- Mn2CoPt3 [#5]: ML-r2SCAN least unscreened plasma energy over polarisations 2.82 eV
- La2Co4Ge3As [#38]: ML-r2SCAN least unscreened plasma energy over polarisations 2.36 eV
- SnAu4Al [#12]: ML-r2SCAN least unscreened plasma energy over polarisations 5.69 eV
- FeRhP6 [#12]: ML-r2SCAN least unscreened plasma energy over polarisations 0.89 eV
- La2Pd3Ga4Al [#115]: ML-r2SCAN least unscreened plasma energy over polarisations 2.66 eV
- CaIn6Ag9Sn2 [#12]: ML-r2SCAN least unscreened plasma energy over polarisations 4.59 eV
- Ga3IrGe4 [#6]: ML-r2SCAN least unscreened plasma energy over polarisations 2.61 eV
- AlLa2Ru [#28]: ML-r2SCAN least unscreened plasma energy over polarisations 2.08 eV
- ScRuIr2 [#63]: ML-r2SCAN least unscreened plasma energy over polarisations 3.98 eV
- SrNi2Sb [#194]: ML-r2SCAN least unscreened plasma energy over polarisations 1.24 eV
- Ca3PtSn [#69]: ML-r2SCAN least unscreened plasma energy over polarisations 1.80 eV
- YMnRhGe2 [#119]: ML-r2SCAN least unscreened plasma energy over polarisations 2.09 eV